Surrogate-model predictions (not calculations)

Pd7Rh (Fm-3m); ML-r2SCAN; incompressibility K: 190 GPa
BaCrCl2F3 (C2/m); ML-r2SCAN+rVV10 shifted to the HSE06 gap; Abbe's number: 41.1